| compound | space group | theory | reflectance at 450 nm [%] |
|---|---|---|---|
| Er3V2Ga2Co5Ge3 | #187 | ML-r²SCAN | 51.1 |
| Sr2PdFe6Si | R-3m | ML-r²SCAN | 49.9 |
| Y8Sn3Co4Se | R-3m | ML-r2SCAN+rVV10 | 44.1 |
| BaCuAuNi2 | #119 | ML-r²SCAN | 50.3 |
| Mg5Ti2Cu12Ni4Au9 | I4/mmm | ML-r²SCAN | 60.9 |
| Ni3In2Sn | #191 | ML-r²SCAN | 42.9 |
| Y2RuSn2 | #12 | ML-r²SCAN | 44.0 |
| TiNb5Mn6 | #71 | ML-r²SCAN | 64.0 |
| La2Ga2Sn5 | #123 | ML-r²SCAN | 66.5 |
| Ca3Mg20Zn10Ni3 | #71 | ML-r²SCAN | 72.5 |
| ScTiGa4 | C222 | ML-r²SCAN | 52.4 |
| Mg3Ni12Ge4Pd | #12 | ML-r²SCAN | 50.6 |
| LaCu2AlSi | #129 | ML-r²SCAN | 47.0 |
| Be2Cu2Ni2PdAu | #123 | ML-r²SCAN | 56.6 |
| CrZr4O8 | #12 | ML-r²SCAN | 14.4 |
| Ti6Cr7 | #166 | ML-r²SCAN | 61.0 |
| W2Ir3In | P4/mmm | ML-r²SCAN | 56.6 |
| ordered LaAl0.75In0.25 | #47 | ML-r²SCAN | 61.2 |
| La2RhAu3B4 | P-4m2 | ML-r²SCAN | 44.9 |
| NbNiBa6 | P4/mmm | ML-r²SCAN | 49.3 |
| AlGeBi | #9 | ML-r²SCAN | 51.2 |
| SrCsTe2 | I4/mmm | ML-r2SCAN+rVV10 | 10.7 |
| Sc4Ni3Pt | #6 | ML-r²SCAN | 50.5 |
| CuPt4S8 | #44 | ML-r²SCAN | 42.1 |
| TiPdRuCu | #119 | ML-r²SCAN | 61.1 |
| Ba3Ce7Sc4AlRh4 | #74 | ML-r²SCAN | 49.1 |
| Ca7Bi3N2 | #65 | ML-r2SCAN+rVV10 | 34.6 |
| Ta2AuTe | #63 | ML-r2SCAN+rVV10 | 43.9 |
| La2PdPt3Ga4 | P-4m2 | ML-r²SCAN | 44.9 |
| Sc2AgCu2 | #127 | ML-r²SCAN | 44.8 |
| CaInZnP | #129 | ML-r²SCAN | 44.2 |
| TiMg2 | #227 | ML-r²SCAN | 58.4 |